Estimates, from a fitted model

Each compound, then its ML-estimated volume modulus [gigapascals]
ZnPdO2 [R-3m, #166]: 160
InLuO3: 170
Hf(TeS4)2: 20
LuCr3Si2Ir2: 200
InBMo: 180
Nd2Ge2O7: 130
Y3O2: 110
NaEuFe4As4: 56
NiPdP: 170
Mg0.9Fe0.1S: 74
Nb0.3Mo0.7: 240
SeRu2P2: 160
Cu0.03Be0.97O: 190
Gd2SrFe2O7: 160
CdH2: 28
La3TiCo3CuO12: 150